Rb3Bi2PuS6 (C2/m) / ML-r2SCAN+rVV10 / mean electron effective mass: 16.3 m_e